Machine-learning estimates for known or invented materials.

MoIn₂Ba₃O₉ (space group Immm) by ML-r²SCAN → static dielectric constant 36.0
NbCrInO₇ (space group R3̄) by ML-r2SCAN+U and HSE06 → static dielectric constant 14.7
W₂AcKO₈ (space group C2/m) by ML-HSE → static dielectric constant 12.3
SrFeF4 (space group Cmc21) by ML-PBEsol+U → static dielectric constant 11.1
Y2Te3 (space group R-3) by ML-r2SCAN and r2SCAN+rVV10 → static dielectric constant 15.6
HfY₂O₅ (space group Cmcm) by ML-PBE0 → static dielectric constant 11.3
C₁₀H₁₄O₄Pd (space group P2₁/c) by ML-r2SCAN and r2SCAN+rVV10 → static dielectric constant 3.83
chalcocyanite (CuSO₄) by ML-r2SCAN and HSE06 → static dielectric constant 7.7
KCdSr₂B₂O₆F (space group P3̄1c) by ML-r²SCAN → static dielectric constant 9.5
Sn₃Sr₂S₈ (space group C2/m) by ML-r²SCAN → static dielectric constant 12.1
Te₄Ta₂O₁₃ (space group C2/c) by ML-r2SCANh → static dielectric constant 32.6
Fe₄CaSrO₇ (space group Cc) by ML-r2SCAN+U, with HSE06's ε∞ → static dielectric constant 14.7
ordered GaSb₀.₂₅P₀.₇₅ (space group P4̄3m) by ML-r2SCAN+rVV10 → static dielectric constant 12.9
RbU2O6 (space group Pc) by ML-r²SCAN → static dielectric constant 18.2
V₂NaK₃O₇ (space group C2/m) by ML-r2SCANh → static dielectric constant 8.0
ZnZrLa₂O₆ (space group R3m) by ML-r2SCAN and HSE06 → static dielectric constant 33.5
Cd₄Be₂MnCa₂F₁₈ (space group P2₁/m) by ML-r²SCAN → static dielectric constant 8.7
GaRb₃S₃ (space group P2₁/c) by ML-r2SCAN and r2SCAN+rVV10 → static dielectric constant 7.8
VNbCu₆Se₈ (space group P4̄2m) by ML-r²SCAN → static dielectric constant 7.6
Nb₂UO₈ (space group C2/m) by ML-HSE → static dielectric constant 20.9
La₃Sb₂AsO₁₂ (space group P2/c) by ML-r²SCAN → static dielectric constant 16.7
CuBiSrS₃ (space group Pnma) by ML-r2SCAN and r2SCAN+rVV10 → static dielectric constant 28.8
LuLiTeS (space group R3m) by ML-r2SCAN and r2SCAN+rVV10 → static dielectric constant 17.3
Sr2HfS4 (space group Pbam) by ML-r²SCAN → static dielectric constant 32.9